Rough figures, taken from calculations and perturbed at random

monoclinic HfO2, Zr_Hf-Y_Hf associate by approximate HSE → (0/1-) level relative to the valence band maximum 0.45 eV
beta-Si3N4, H_i-Si_N associate by approximate HSE → (2+/0) level relative to the valence band maximum 1.38 eV
4H-SiC, V_Si-P_Si associate by approximate HSE (remark: P_Si–v_Si(+1) can rearrange into a lower defect; P_Si–v_Si can rearrange into a lower defect) → (1+/0) level relative to the valence band maximum 1.02 eV
bixbyite In2O3 in #206, Zn_In-N_O associate by approximate HSE → (1+/1-) level relative to the valence band maximum 2.03 eV
monoclinic ZrO2 in #14, V_Zr-Ti_Zr associate by approximate HSE (remark: the host may rearrange around Ti_Zr–v_Zr(-2); Ti_Zr–v_Zr can rearrange into a lower defect) → (2-/4-) level relative to the valence band maximum 2.77 eV
HfZrO4 in Pc, Sr on Hf's site next to W on Hf's site, an ordered alloy by approximate HSE (remark: the host may rearrange around Sr_Hf–W_Hf(+2)) → (2+/0) level relative to the valence band maximum 1.31 eV
InGaZnO4 in P2/m, Ga on Zn's site next to N on O's site, an ordered alloy by approximate HSE → (1+/0) level relative to the valence band maximum 1.7 eV
zircon-type ZrSiO4, V_O-V_O associate by approximate HSE → (1+/0) level relative to the valence band maximum 3.91 eV